We used a machine-learned model to estimate what the named method would give for every value below; these are not calculations or measurements. Some random noise has been added.

In the ML-HSE06 description of Mn substituting for Ga next to P on the O sublattice in Ga2O3 (C2/m), the binding energy (neutral pair relative to its separate neutral parts, positive if bound) is about 0.05 eV.
The ML-HSE06 number for the binding energy (energy released when two neutral defects form a neutral pair) of substitutional Fe on the Cu site paired with an empty O lattice site at nearest-neighbour distance in cuprite Cu2O is 0.77 eV.
Entry for a defect pair in wurtzite BeO with an interstitial H atom next to the P-on-Be substitution (remark: all defects neutral): ML-HSE06 pair binding energy = about 2.08 eV.
When a pair of adjacent defects in monolayer MoSe2 comprising a single S atom replacing Se and Sb on the Se sublattice is treated with ML-HSE06, the pair binding energy (energy of the isolated neutral defects minus that of the neutral pair) is about 0.3 eV.
For a system consisting of one C atom in place of a host N atom paired with the N interstitial at nearest-neighbour distance in AlN, the ML-HSE06 pair dissociation energy (energy needed to split the neutral pair into isolated neutral defects) is 3.3 eV.
Question: For the Pt interstitial as a nearest neighbour of Sb substituting for N in Si3N4 (P63/m), what is the neutral-pair binding energy in ML-HSE06? Answer: 1.80 eV.
For the Ti vacancy paired with the Mn-on-Ti substitution at nearest-neighbour distance in anatase TiO2, we find the ML-HSE06 complex binding energy (sum of the two neutral formation energies minus that of the neutral pair) to be 1.3 eV.
For the nearest-neighbour pair of one F atom in place of a host Se atom and Pd at an interstitial site in zinc-blende ZnSe, ML-HSE06 gives the binding energy (energy released when two neutral defects form a neutral pair) as 1.39 eV.
Checked the ML-HSE06 neutral-pair binding energy for a pair of adjacent defects in BAs comprising the Sb_B substitutional defect and an interstitial Mo atom and got about -0.2 eV.
For the pair binding energy (neutral charge states, negative if unbound) for Te occupying one O site in the first coordination shell of one Pt atom in place of a host Ti atom in rutile TiO2, the ML-HSE06 value is 2.1 eV.
Q: What is the ML-HSE06 pairwise binding energy for Si substituting for Zn with a vacancy on the O sublattice as its nearest neighbour in crystalline InGaZnO4, with Ga and Zn ordered in rows (remark: all defects neutral)? A: -0.8 eV.
ML-HSE06 predicts the neutral-pair binding energy (positive when the pair is more stable than its separate neutral parts) for the nearest-neighbour configuration of a single Co adatom and one vanadium atom in place of a host Te atom in monolayer MoTe2 to be about 1.5 eV.
For a system consisting of a defect pair in monolayer WSe2 with substitutional Cr on the W site next to the Ru_W substitutional defect, the ML-HSE06 defect-pair binding energy (all species neutral, positive for attraction) is 1.1 eV.
In ML-HSE06, the neutral binding energy (referenced to the two isolated neutral defects, positive if pairing is favoured) associated with the nearest-neighbour pair of substitutional Mg on the Sn site and La at a site normally held by Sn in SnO (P4/nmm) is 0.32 eV.
Note on one F atom in an interstitial position paired with an interstitial H atom at nearest-neighbour distance in crystalline InGaZnO4, with Ga and Zn ordered in rows: pair dissociation energy (energy needed to split the neutral pair into isolated neutral defects) with ML-HSE06 is 3.46 eV.
As for a complex of Si substituting for Al and one Pd atom in an interstitial position at nearest-neighbour separation in wurtzite AlN, the pair stabilization energy (energy saved by combining two neutral defects into a neutral complex) with ML-HSE06 comes out at about 1.22 eV.
